Estimated by a model fitted to DFT

{"compound": "hexagonal BN", "system": "Sr at a B site paired with a B atom at an interstitial site", "method": "surrogate HSE06", "remark": "shallow levels aren't counted", "(-1/-2) level measured from the valence band maximum [eV]": 5.29}
{"compound": "hafnon, HfSiO4", "system": "complex of the Na_Hf substitutional defect and the B_Si substitutional defect at nearest-neighbour separation", "method": "ML-HSE06", "remark": "shallow levels aren't counted", "-2/-3 ionization level above the VBM [eV]": 2.25}
{"compound": "HfO2", "space_group": "Pca21", "system": "nearest-neighbour configuration of the O monovacancy and the N_O substitutional defect", "method": "ML-HSE06", "remark": "shallow levels aren't counted", "thermodynamic +7/+5 level above the valence band [eV]": 0.78}
{"compound": "4H-SiC", "system": "nearest-neighbor pair of an extra, interstitial Be atom and substitutional Ge on the C sublattice", "method": "ML-HSE06", "remark": "shallow levels aren't counted", "thermodynamic +2/0 level above the valence band [eV]": 2.07}
{"compound": "cubic Sc2O3", "space_group": "Ia-3", "system": "nearest-neighbour configuration of As occupying one O site and the V_Sc defect", "method": "surrogate HSE06", "remark": "shallow levels aren't counted", "energy of the -3/-4 transition above the valence band top [eV]": 4.07}
{"compound": "α-Al2O3", "system": "Li on Al's site next to Nb on Al's site", "method": "ML-predicted HSE06", "remark": "shallow levels aren't counted", "transition level for 0/-1 relative to the VBM [eV]": 4.72}
{"compound": "B4 ZnO", "system": "one F atom in an interstitial position next to Si occupying one O site", "method": "ML-estimated HSE06", "remark": "shallow levels aren't counted", "position of the +5/+3 level above the VBM [eV]": 0.58}
{"compound": "wurtzite AlN", "space_group": "P63mc", "system": "vacancy of Al next to interstitial Mn", "method": "ML-predicted HSE06", "remark": "shallow levels aren't counted", "transition level above valence band (+1/0) [eV]": 1.91}
{"compound": "bixbyite In2O3", "space_group": "Ia-3", "system": "Na_i interstitial beside a Ga_O substitution", "method": "surrogate HSE06", "remark": "shallow levels aren't counted", "E(+5/+4) − E_VBM [eV]": 0.7}
{"compound": "HfZrO4", "space_group": "Pc", "system": "Mg on Zr's site next to Ti on Hf's site, an ordered alloy", "method": "ML-estimated HSE06", "remark": "shallow levels aren't counted", "(+2/+1) level measured from the valence band maximum [eV]": 0.41}
{"compound": "β-Si3N4", "space_group": "P63/m", "system": "Si vacancy with Lu on the Si sublattice as its nearest neighbour", "method": "ML-HSE06", "remark": "shallow levels aren't counted", "(0/-1) level measured from the valence band maximum [eV]": 1.34}
{"compound": "wurtzite GaN", "system": "As on N's site next to Sr on Ga's site", "method": "ML-predicted HSE06", "remark": "shallow levels aren't counted", "+1/0 level, VBM-referenced [eV]": 0.8}
{"compound": "alpha-quartz SiO2", "space_group": "P3221", "system": "complex of a single Re atom replacing Si and the F-on-O substitution at nearest-neighbour separation", "method": "ML-estimated HSE06", "remark": "shallow levels aren't counted", "thermodynamic -1/-2 level above the valence band [eV]": 7.22}
{"compound": "beta-Ga2O3", "system": "Si_Ga substitution beside a calcium atom occupying a gallium site", "method": "ML-estimated HSE06", "remark": "shallow levels aren't counted", "transition level above valence band (+1/0) [eV]": 0.53}
{"compound": "bulk 2H-WS2", "system": "single N atom replacing S paired with the Si-on-W substitution at nearest-neighbour distance", "method": "ML-predicted HSE06", "remark": "shallow levels aren't counted", "transition level above valence band (-1/-2) [eV]": 0.9}
{"compound": "diamond-cubic Ge", "system": "nearest-neighbour configuration of In on the Ge sublattice and La at a site normally held by Ge", "method": "surrogate HSE06", "remark": "shallow levels aren't counted", "transition level above valence band (+1/0) [eV]": 0.05}
{"compound": "bulk 2H-MoS2", "system": "first-neighbour pair formed by Se at a site normally held by S and an extra Cu atom between lattice sites", "method": "ML-estimated HSE06", "remark": "shallow levels aren't counted", "+1/0 charge-state transition energy above the VBM [eV]": 1.18}
{"compound": "diamond", "system": "Ca_C-In_C pair", "method": "estimated HSE06", "remark": "shallow levels aren't counted", "energy of the +1/0 transition above the valence band top [eV]": 1.82}
{"compound": "zinc-blende GaSb", "system": "Hf_Ga-Co_i complex", "method": "ML-estimated HSE06", "remark": "shallow levels aren't counted", "E(+2/0) − E_VBM [eV]": 0.63}
{"compound": "cubic Y2O3", "space_group": "Ia-3", "system": "one Y atom in an interstitial position with one Nb atom in place of a host Y atom as its nearest neighbour", "method": "ML-HSE06", "remark": "shallow levels aren't counted", "ε(-1/-2) − E_V [eV]": 5.51}
{"compound": "crystalline InGaZnO4, with Ga and Zn ordered in rows", "system": "interstitial H next to a N_i interstitial", "method": "ML-predicted HSE06", "remark": "shallow levels aren't counted", "E(+1/0) − E_VBM [eV]": 1.36}
{"compound": "baddeleyite (ZrO2)", "system": "Nb at a Zr site next to a Mn_i interstitial", "method": "surrogate HSE06", "remark": "shallow levels aren't counted", "transition level above valence band (+1/0) [eV]": 3.7}
{"compound": "zircon, ZrSiO4", "system": "first-neighbour pair formed by Sn on the Si sublattice and a vacancy on the O sublattice", "method": "ML-estimated HSE06", "remark": "shallow levels aren't counted", "0/-1 level relative to the VBM [eV]": 5.55}
{"compound": "zinc-blende GaAs", "space_group": "F-43m", "system": "Ga on As's site next to interstitial vanadium (V, which isn't a vacancy)", "method": "ML-predicted HSE06", "remark": "shallow levels aren't counted", "(0/1−) CTL above the VBM [eV]": 0.97}